Surrogate-model predictions

At the surrogate DFT-HSE06 level, Nb on Al's site next to Zr on Al's site in alpha-Al2O3 (R-3c) shows a pair binding energy (isolated defects minus complex) for Fermi level at the valence band maximum of -0.71 eV.
At the estimated DFT-HSE06 level, a Na(i)-Y(Hf) pair in polar orthorhombic hafnium(IV) oxide (Pca21, No. 29) shows a pair binding energy (isolated defects minus complex) for Y(Hf)⁻¹ + Na(i)⁺¹ -> (Y(Hf)–Na(i))⁰ of 0.26 eV.
At the estimated DFT-HSE06 level, a Be(i)-O(C) pair in 4H-carborundum shows a pair binding energy (isolated defects minus complex) for O(C)⁺² + Be(i)⁺² -> (O(C)–Be(i))⁺⁴ of -2.09 eV.
At the surrogate DFT-HSE06 level, a Cu(i)-Cd(Sn) pair in alpha-tin(II) oxide shows a pair binding energy (isolated defects minus complex) for Cd(Sn)⁻² + Cu(i)⁺¹ -> (Cd(Sn)–Cu(i))⁻¹ of 0.76 eV.
According to surrogate DFT-HSE06, a Fe(Hf)-Ag(Zr) pair in monoclinic ordered Hf0.5Zr0.5O2 (Pc, No. 7) (ordered alloy) (remark: shallow levels aren't counted) has an E(-3/-2) - E_VBM of 1.74 eV.
According to ML-predicted DFT-HSE06, a Fe(i)-Mg(Zr) pair in m-zirconium(IV) oxide (remark: shallow levels aren't counted) has an E(+1/+3) - E_VBM of 0.61 eV.
At the ML-predicted DFT-HSE06 level, a V(N)-Ge(Si) pair in orthorhombic disilicon dinitride oxide (Si2N2O) (Cmc21, No. 36) shows a pair binding energy (isolated defects minus complex) for Ge(Si)⁰ + V(N)⁰ -> (Ge(Si)–V(N))⁰ of 1.33 eV.
At the estimated DFT-HSE06 level, a Si(O)-Be(Si) pair in zircon (ZrSiO4) (remark: shallow levels aren't counted) shows an E_CBM - E(+2/+4) of 4.18 eV.